| Crystal | Space group | Theory | Electronic dielectric constant |
|---|---|---|---|
| SrZn(AsO4)(OH) | P-1 | ML-HSE06 | 2.96 |